Machine-learning estimates, not calculations

[ML-HSE06] wurtzite GaN (P63mc), Zn on Ga's site next to interstitial Cr: complex binding energy (n-type limit, EF = Ec, positive if bound) = 0.57 eV
[ML-HSE06] 4H-SiC (P63mc), vanadium (V, which isn't a vacancy) on Si's site next to interstitial Li: complex binding energy (EF = Ev + Eg/2, positive if bound) = 0.73 eV
[ML-estimated HSE06] hafnium oxide (HfO2) (Pca21), oxygen-magnesium pair (O_i–Mg_Hf): complex binding energy (Fermi level at the host's own trapped hole's level, positive if bound) = 0.51 eV